Output of a DFT surrogate for possibly hypothetical materials:

| formula | symmetry | functional | static dielectric constant |
|---|---|---|---|
| hexagonal Ra3Co(CN)3 | P63/m | ML-r2SCAN, with HSE06's ε∞ | 13.0 |
| orthorhombic NaZn2GaTe4 | Pna21 | ML-r2SCAN+rVV10 | 9.8 |
| Rb2PbO2 | P-1 | ML-r2SCAN | 8.2 |
| hexagonal gallium telluride | P63/mmc | ML-r2SCAN and r2SCAN+rVV10 | 10.1 |
| cubic BiGaO3 | P-43n | ML-r2SCANh | 34.3 |
| tetragonal AgAsN2 | I-42d | ML-r2SCAN | 12.0 |
| tetragonal gallium(III) telluride | I41md | ML-r2SCAN and r2SCAN+rVV10 | 9.4 |
| ZrSn2O6 | C2/c | ML-r2SCAN | 12.8 |
| Cd2As3P | C2 | ML-r2SCAN | 15.8 |
| monoclinic OsBeSi | C2 | ML-r2SCAN | 35.9 |
| In2CrSbO8 | Cmmm | ML-r2SCAN+U and HSE06 | 30.9 |
| triclinic K3NbO4 | P-1 | ML-r2SCAN | 7.0 |
| triclinic Ti3O5Se | P-1 | ML-r2SCAN+U and HSE06 | 37.6 |
| orthorhombic strontium tantalum oxynitride | Pmc21 | ML-r2SCAN | 64.6 |
| tetragonal BeSiAsP | I-4 | ML-r2SCAN and r2SCAN+rVV10 | 10.2 |
| hexagonal silver bismuth sulfide | P63mc | ML-r2SCAN and r2SCAN+rVV10 | 51.7 |